| Crystal | Space group | Case | Functional | Result |
|---|---|---|---|---|
| SrCuSb2 | Pnma | (010) surface | ML-r²SCAN | ΔE_H* (r2SCAN) -0.12 eV |
| ZrY3H8 | Pm-3m | (110)-oriented surface | ML-RPBE | *CO adsorption energy ΔE from RPBE -1.43 eV |
| Y10Se19 | P42/n | (001)-oriented surface | ML-r²SCAN | HCOO adsorption energy (r2SCAN) -1.24 eV |
| Ga2Ni6Tm3 | Im-3m | (211)-oriented surface | ML-r²SCAN | OOH adsorption energy (r2SCAN) 1.29 eV |
| AuPdZn4 | Fm-3m | (111)-oriented surface | ML-r²SCAN | ΔE_F* (r2SCAN) -1.08 eV |
| Hf2PdSn2 | P4/mbm | (211) surface | an ML model of the study of adsorption in HSE06 (starting from r2SCAN's structures) | hydrogen adsorption energy calculated with the HSE06 hybrid functional -0.96 eV |
| Co2ZnAlGe2 | Cmm2 | (011)-oriented surface | ML-RPBE | Ead of N using RPBE 0.10 eV |
| Au3Pd2Mn3 | P-62m | (10-10)-oriented surface | ML-RPBE | Ead of H using RPBE -0.06 eV |
| CdNi6Sc12 | Im-3 | (110)-oriented surface | an ML model of the study of adsorption in HSE06+D4 (starting from r2SCAN's structures) | adsorption energy E_ads of NH3 calculated using HSE06 with the D4 dispersion correction -1.26 eV |
| AgGeTe | Pca21 | (010)-oriented surface | ML-RPBE | Ead of H using RPBE 0.54 eV |
| VCrGe2 | Fm-3m | (210) surface | ML-RPBE | Ead of S using RPBE -1.24 eV |
| InBSb2 | P-4m2 | (112)-oriented surface | an ML model of the study of adsorption in HSE06+D4 (starting from r2SCAN's structures) | adsorption energy E_ads of HCOO calculated using HSE06 with the D4 dispersion correction -1.90 eV |
| W2Zr4C3P3 | C2/c | (001)-oriented surface | ML-r²SCAN | ΔE_H* (r2SCAN) -0.85 eV |
| Zr2Ti3Ge4 | P21/c | (011) surface | ML-r²SCAN | ΔE_Cl* (r2SCAN) -2.80 eV |
| RbSi2As2Pt4 | I4/m | (231)-oriented surface | ML-RPBE | Ead of C using RPBE 3.25 eV |
| GaPdRuMn | F-43m | (111)-oriented surface | ML-RPBE | Ead of O using RPBE -0.08 eV |
| FeMg3O4 | P-1 | (101)-oriented surface | ML-RPBE | Ead of H using RPBE 0.38 eV |
| IrTi3O | Pnma | (211)-oriented surface | ML-r²SCAN | OOH adsorption energy (r2SCAN) 1.25 eV |
| ScBe4Pd7 | P4/nmm | (111)-oriented surface | ML-RPBE | Ead of H using RPBE -0.34 eV |
| FeSn | P6/mmm | (0001) surface | ML-RPBE | Ead of O using RPBE -0.12 eV |
| Sc2Co2Ga | P42/mnm | (101) surface | ML-RPBE | Ead of C using RPBE 1.46 eV |
| SrGeN2 | P-1 | (100)-oriented surface | ML-RPBE | Ead of H using RPBE -0.04 eV |
| Tl3Pd5 | C2/c | (130)-oriented surface | ML-RPBE | *OH adsorption energy ΔE from RPBE 0.62 eV |
| Ir6Sr7O19 | C2/m | (001)-oriented surface | an ML model of the study of adsorption in HSE06+D4 (starting from r2SCAN's structures) | ΔE_H* (HSE06+D4) -0.65 eV |